tetragonal Rh₄CoIn₄ [I4/mmm] by ML-r2SCAN → ωp 3.65 eV
cubic Ni₆MnGe [Fm3̄m] by ML-r2SCAN → ωp 4.20 eV
orthorhombic URhCsSe₃ [Cmcm] by ML-r²SCAN+rVV10 → ωp 1.55 eV
tetragonal CuPdAsO [P4/nmm] by ML-r2SCAN → ωp 4.26 eV
hexagonal In₃AuZn₂Mg₃ [P6̄2m] by ML-r2SCAN → ωp 6.31 eV
tetragonal In₂GaMg₉ [P4/mmm] by ML-r2SCAN → ωp 7.38 eV
trigonal Al₂ZnAu₂Y [P3̄m1] by ML-r2SCAN → ωp 5.80 eV
tetragonal AlNiTi₂ [P4/mmm] by ML-r2SCAN → ωp 3.72 eV
tetragonal PdScCa [P4/nmm] by ML-r2SCAN → ωp 2.98 eV
Ru3PdZn4 [Pmmm] by ML-r2SCAN → ωp 4.90 eV
Y7Ir2Se2 [Imm2] by ML-r²SCAN+rVV10 → ωp 1.58 eV
hexagonal BaSe₃As₃ [P6₃/m] by ML-r2SCAN → ωp 2.17 eV